ML-DFT (r2SCAN) predicts that the (131) surface of Zr-Rh-Ir compound ZrRh4Ir (Cmmm) has a surface energy of 2.3 J/m2.
ML-DFT (r2SCAN) predicts that the (221) surface of trizinc diborate (Pnnm) has a surface energy of 0.8 J/m2.
ML-DFT (r2SCAN) gives the (111) surface of strontium samarium zirconium nitride SrSm2ZrN4 (Fmm2) a surface energy of 1.2 J/m2.
ML-DFT (r2SCAN) predicts that the (210) surface of Ca16Pt7 (Fm-3m) has a surface energy of 0.7 J/m2.